Estimates for ideal, clean interfaces

Compound & Theory & Remark & Work of separation [J/m²] \\
\hline
fcc copper(110) on an orthorhombic TcP$_3$(100) substrate & ML-estimated r²SCAN+rVV10 & this method failed a lab check: work of separation & 2.34 \\
tetragonal Ta$_3$B$_2$(100) on a hexagonal cadmium sulfide (10-10) substrate & ML-estimated r²SCAN+rVV10 & this method failed a lab check: work of separation & 2.12 \\
nickel monoaluminide (110)/corundum-type alumina(11−20) interface & ML-estimated r²SCAN+rVV10 & this method failed a lab check: a work of adhesion's change between two substrates & 1.8 \\
cubic TbNiSb(110) on a cubic ScPtSb(110) substrate & ML-estimated r²SCAN+rVV10 & - & 2.82 \\
hexagonal Hf$_3$Al$_3$C$_5$(0001) on a hexagonal tungsten carbide (11-20) substrate & ML-estimated r²SCAN+rVV10 & - & 3.84 \\
anti-ThCr2Si2-type La$_2$BiO$_2$(101) on a trigonal SrMg$_2$As$_2$(0001) substrate & ML-estimated r²SCAN+rVV10 & this method failed a lab check: work of separation & 1 \\
cubic scandium trialuminide (100) on a fcc silver(100) substrate & ML-estimated r²SCAN+rVV10 & - & 2.62 \\
rhombohedral bismuth(0001) on a tetragonal TaMoN(001) substrate & ML-estimated r²SCAN+rVV10 & - & 0.83 \\
Ibam Ba2ZnSb2(010) on Fd-3m C(100) & ML-estimated r²SCAN+rVV10 & - & 0.9 \\
bcc tungsten(100) on a hexagonal BaAgP(10-10) substrate & ML-estimated r²SCAN+rVV10 & this method failed a lab check: work of separation & 1.8 \\
P63/mmc Ti2InN(0001) on R-3m NaHoS2(10-14) & ML-estimated r²SCAN+rVV10 & this method failed a lab check: work of separation & 1.88 \\
cubic niobium monoxide (110) on a tetragonal copper indium diselenide (110) substrate & ML-estimated r²SCAN+rVV10 & this method failed a lab check: work of separation & 2.16 \\